* TiPtGe (110) on a monoclinic Ga₂O₃ (100) substrate, fit 2: ML-r2SCAN+rVV10 with HSE06 band edges VBO (TiPtGe relative to Ga₂O₃) 3.5 eV
* Ge₅Sr₆ [R-3m]: ML-DFT-r2SCAN B0 37 GPa
* TiZrN2ClBr [P21]: ML-DFT-r2SCAN formation enthalpy -1.8 eV atom⁻¹
* junction between La₀.₅Bi₀.₅ScO₃ and BiGaO₃ grown on SrTiO₃(001): an ML model of a dielectric-dependent hybrid + spin-orbit coupling (remark: this method failed a lab check) CBO (BiGaO₃ relative to La₀.₅Bi₀.₅ScO₃) -0.5 eV
* junction between In₀.₂₅Ga₀.₇₅P and In₀.₃₁₂₅Al₀.₆₈₇₅As grown on InP(001): ML-HSE06 + spin-orbit coupling (remark: this method failed a lab check) CBO (In₀.₃₁₂₅Al₀.₆₈₇₅As relative to In₀.₂₅Ga₀.₇₅P) 0.3 eV
* Si₂N₂O (110) with an YGe (010) overlayer: ML-r2SCAN+rVV10 with HSE06 band edges (remark: this method failed a lab check) Ec − EF at the interface 3.3 eV
* Pm-3m CsBr(110) on Fm-3m HfO2(110): ML-r2SCAN+rVV10 with HSE06 band edges VBO (CsBr relative to HfO₂) -0.4 eV
* La₃PtSi [Pnma]: ML-r2SCAN+rVV10 plasma energy ħω_p 1.7 eV
* Ba2Cu2In [C2/c], neutral In vacancy, In-rich: ML-DFT-r2SCAN formation energy E_f 1.6 eV
* Sc₃TeSi [Pmmn], neutral Si vacancy, Si-rich: ML-DFT-r2SCAN formation energy E_f 3.1 eV
* Lu₅Ge₃C [P6₃/mcm]: ML-DFT-r2SCAN B0 87 GPa
* Sr₅(PO₄)₃Br [P6₃/m]: ML-DFT-r2SCAN electron effective mass 0.5 m₀